Output of a DFT surrogate for materials that may not exist

Task: estimate the ML model of a dielectric-dependent hybrid with spin–orbit coupling result for the interface of AgNbO3 with KNbO3 on BaSnO3(001) (remark: this method failed a lab check).
Answer: hole barrier from the first layer into the second 0.41 eV

Task: estimate the ML model of a dielectric-dependent hybrid with spin–orbit coupling result for the interface of CaHfO3 with YLu0.5Sc0.5O3 on YInO3(001) (remark: this method failed a lab check).
Answer: hole barrier from the first layer into the second -0.81 eV

Q: What does an ML model of a dielectric-dependent hybrid with spin–orbit coupling give for the interface of β-Al0.5In0.25Ga1.25O3 with β-Ga1.5Al0.5O3 on β-AlGaO3(010) (remark: this method failed a lab check)?
A: The hole barrier from the first layer into the second is 0.08 eV.

Q: What does an ML model of a dielectric-dependent hybrid with spin–orbit coupling give for the interface of β-Al1.25In0.5Ga0.25O3 with β-Al0.25In0.5Ga1.25O3 on β-Al0.75Ga1.25O3(001) (remark: this method failed a lab check)?
A: The hole barrier from the first layer into the second is -0.30 eV.

Q: What does an ML model of a dielectric-dependent hybrid with spin–orbit coupling give for the interface of K0.5Na0.5Ta0.5Sb0.5O3 with LaSc0.75Al0.25O3 on SrHfO3(001) (remark: this method failed a lab check)?
A: The hole barrier from the first layer into the second is -0.31 eV.

Q: What does an ML model of a dielectric-dependent hybrid with spin–orbit coupling give for AgTaO3/Ba0.5Pb0.5ZrO3 on LaSc0.5In0.5O3(001) (remark: this method failed a lab check)?
A: The hole barrier from the first layer into the second is -0.07 eV.

Task: estimate the ML model of a dielectric-dependent hybrid with spin–orbit coupling result for the interface of KTaO3 with Y0.5Bi0.5Al0.25Sc0.75O3 on Sr0.5Pb0.5Zr0.25Sn0.75O3(001) (remark: this method failed a lab check).
Answer: hole barrier from the first layer into the second -0.70 eV

Q: What does an ML model of a dielectric-dependent hybrid with spin–orbit coupling give for the interface of YInO3 with PbHfO3 on PbTiO3(001) (remark: this method failed a lab check)?
A: The hole barrier from the first layer into the second is -0.55 eV.